Output of a DFT surrogate for known or invented materials (not first-principles results)

## NbH₂ (space group Fm-3m)
ML-r²SCAN results
intraband plasma frequency: 6.34 eV

## BaThV₂O₈(0001) (space group P-3m1)
ML-r²SCAN results
ionization potential (IP): 5.62 eV

## Ni(In) alloy at 600 K
ML-r²SCAN results
ΔG_seg at grain boundaries: -0.74 eV

## interface of In₀.₁₈₇₅Al₀.₀₆₂₅Ga₀.₇₅Sb with Al₀.₅Ga₀.₅As₀.₃₁₂₅Sb₀.₆₈₇₅ (substrate: ZnTe(001))
ML-HSE06 + SOC results
remark: this method failed a lab check
conduction band offset E_c(Al₀.₅Ga₀.₅As₀.₃₁₂₅Sb₀.₆₈₇₅) − E_c(In₀.₁₈₇₅Al₀.₀₆₂₅Ga₀.₇₅Sb): 0.22 eV